Predictions of a model fitted to DFT for known or invented materials (not first-principles results)

Compound  Space group  Method  σ_abs/V for a small spherical nanoparticle in water at λ = 400–700 nm [μm²/μm³]
Co1 Ge4 Ir3 Y2  P4̄m2  ML-DFT (r2SCAN)  19.9
Al4 Mg1 Pt5  P4/mmm  ML-DFT (r2SCAN)  23.8
Y4AsPd5  P4/mmm  ML-DFT (r2SCAN)  25.0
Al2 Se3 Sn1  P4/mmm  ML-DFT (r2SCAN)  12.1
La1 P3 Rh6 Si1  P6̄m2  ML-DFT (r2SCAN)  11.7
Ba4CaB3C6  Im-3m  ML-DFT (r2SCAN)  14.6
O6 Rh1 Ta3  P6₃22  ML-DFT (r2SCAN)  10.8
Fe11 Rh1  Immm  ML-DFT (r2SCAN)  14.5
Ba1 Dy1 Sb3  I4̄m2  ML-DFT (r2SCAN)  15.2
C5 Cr9 Ir3 N6 Y16  R3̄  ML-DFT (r2SCAN)  16.2
Cu4 Zn1  I4/mmm  ML-DFT (r2SCAN)  31.3
As4 Mg1 Pt3 Sr2  P4̄m2  ML-DFT (r2SCAN)  20.7
In2 Ti1  I4₁/amd  ML-DFT (r2SCAN)  12.4
Al2 Ir1 Li2 Mg1 Pd1 Sc1  Amm2  ML-DFT (r2SCAN)  21.5
La2Hf4RuPt  Amm2  ML-DFT (r2SCAN)  15.2
C3 Mn2 Ni1 Y4  R3̄  ML-DFT (r2SCAN)  17.6
BaAuSn5  P-1  ML-DFT (r2SCAN)  12.6
Al4 Pd2 Rh1  Cmmm  ML-DFT (r2SCAN)  26.6
Sm3Mg8Zr2Mo2  I-4m2  ML-DFT (r2SCAN)  15.6
Nb1 Rh3 Sc2  R3̄m  ML-DFT (r2SCAN)  11.9
V5TaFe4  P4/mmm  ML-DFT (r2SCAN)  10.7
Ag1 Fe1 Hf1  P4/nmm  ML-DFT (r2SCAN)  13.7
La1 Pd1  P1̄  ML-DFT (r2SCAN)  18.5
Cu18 La4 O1 S3 Sn6  Cm  ML-DFT (r2SCAN)  15.9
Cu3 Ga1  Pm3̄m  ML-DFT (r2SCAN)  23.9
Ba2 O3 Pd2  C2/m  ML-DFT (r2SCAN)  12.5
Au1 Ba6 Pd4 Sn1  Cm  ML-DFT (r2SCAN)  22.4
Co1 La2 Pd2 Rh1  P1  ML-DFT (r2SCAN)  12.9
Ag1 La1 Mg1 Ni2  I4mm  ML-DFT (r2SCAN)  18.4
ordered Sr₀.₂₅Ca₁.₇₅Ru  Pnma  ML-DFT (r2SCAN)  21.4
Hf4 Mo7 Ta1  R3̄m  ML-DFT (r2SCAN)  9.5
Al1 Au1 B2 In8  P4/mmm  ML-DFT (r2SCAN)  8.16